These calculated values have been blurred a little, so none is exact

formula, system, functional, remark, E(4−/2−) - E_VBM [eV]
cubic indium(III) oxide, vacancy on the In sublattice complexed with the F interstitial (V_In–F_i), approximate hybrid DFT (HSE06), v_In–F_i(-2) can rearrange into a lower defect; the host may rearrange around v_In–F_i(-2); v_In–F_i(-4) may not be converged; v_In–F_i can rearrange into a lower defect; at or just beyond a band edge in HSE06, 2.46